- CuGeSiZr(102) (P4/nmm): ML-r2SCAN WF 4.3 eV
- Te3W2(014) (P21/m): ML-r2SCAN WF 4.5 eV
- GaHf3In2(101) (P21): ML-r2SCAN WF 4.2 eV
- ZrYP (P-62m), (10-10) surface: ML-r2SCAN WF 3.3 eV